Surrogate-model predictions

Compound	Functional	Remark	Work of separation [J/m²]
film of cubic AlAs(100) on tetragonal BaWO₄(001)	ML-r2SCAN+rVV10	-	1.24
Cmcm CaSO4(100) on Cmc21 Ag2GeS3(100)	ML-r2SCAN+rVV10	-	0.26
Im-3m Ta(110) on Pnma BaCu2Se2(101)	ML-r2SCAN+rVV10	this method failed a lab check: work of separation	2.64
B-terminated ScB₂(112̄1) covered by Ca(001)	ML-r2SCAN+rVV10	this method has passed no lab check, and failed one on pairs that react	2.56
Fm-3m VH2(110) on Fm-3m Pb(100)	ML-r2SCAN+rVV10	-	1.22
Fm-3m NbC(100) on Fm-3m TbTe(100)	ML-r2SCAN+rVV10	-	1.11
film of cubic MgPd(110) on orthorhombic Hf₃AlN(001)	ML-r2SCAN+rVV10	-	2.63
film of trigonal Ti₂O(101̄0) on tetragonal CuAl₂(110)	ML-r2SCAN+rVV10	-	3.6
film of cubic Al(111) on hexagonal NbGe₂(101̄0)	ML-r2SCAN+rVV10	-	2.51
film of cubic Al(110) on tetragonal WSi₂(101)	ML-r2SCAN+rVV10	-	2.24
P-3m1 NiTe2(0001) on Pnnm CrB4(100)	ML-r2SCAN+rVV10	-	2.34
Pm-3m Ba3SnO(110) on Pm-3m ZrRu(110)	ML-r2SCAN+rVV10	-	1.93